Formula; Symmetry; Functional; ΔHf [eV atom⁻¹]
rhombohedral Au2Pa3OsO12; R-3m; ML-r²SCAN; -2.36
tetragonal Ta2Pd7Se; P4/nmm; ML-r2SCAN+rVV10; -0.44
rhombohedral Ca2Cu9Pt6; R3; ML-r2SCAN+rVV10; -0.33
orthorhombic LaB; Cmcm; ML-r2SCAN+rVV10; -0.30